Estimates, from a fitted model

# ML-estimated static dielectric constant; ML-estimated bulk modulus [GPa]; ML-estimated formation enthalpy [eV/atom]; ML-estimated thermal conductivity k [W/(cm K)]; ML-estimated band-gap energy [electronvolts]
Tb3GaWO9 = 20.5, 168, -3.18, 0.0169, 3.71
EuP5O14 = 6.2, 51, -2.60, 0.0342, 4.15
Sn0.92Pb0.08I2 = 29.1, 17.7, -0.49, 0.0054, 2.26
K2HfMg2F10 = 6.6, 59, -3.80, 0.0247, 9.96
Rb2NaVO4 = 7.6, 37.5, -2.34, 0.0111, 3.90
BaSrTi4CO12 = 42.1, 112, -3.13, 0.0151, 3.35
TbIrTaO6 = 19.3, 170, -2.59, 0.0320, 0.85
Li0.97Si0.03V3O8 = 17.7, 77, -2.39, 0.0278, 2.17
LuV2InO8 = 11.2, 135, -2.66, 0.0464, 3.19
Cs2H3ClO3 [Pnma] = 6.3, 15.4, -1.34, 0.0076, 5.32
SmBiO3 = 30.9, 84, -2.49, 0.0133, 2.85
MgAlSiO4(OH) = 7.2, 132, -2.95, 0.053, 8.02
Be0.3Mg0.7O = 9.5, 166, -3.11, 0.190, 8.00
MnGd2FeO6 = 21.5, 169, -2.89, 0.0274, 1.25
GeO6SbYb = 13.5, 165, -2.45, 0.066, 3.70
Sr2NiGe2O7 = 9.1, 94, -2.40, 0.0251, 4.02
MgSi2Pb2O7 = 16.6, 79, -2.51, 0.0180, 4.46
Sr3Ti3B2O12 [P-62m] = 57, 142, -3.24, 0.0246, 3.50
BSbO4 = 7.4, 85, -2.02, 0.260, 4.13
Ca4Mn3O10 = 25.8, 166, -2.63, 0.0297, 1.28
K6SmLuS6O24 = 6.7, 33.6, -2.24, 0.0121, 6.97
Cs3NbS4 = 7.6, 16.9, -1.45, 0.0082, 3.29
BaTa2La2S9 = 29.6, 57, -1.80, 0.0071, 1.62
NaLiGe2H4O7 = 6.3, 42.6, -1.69, 0.0190, 5.45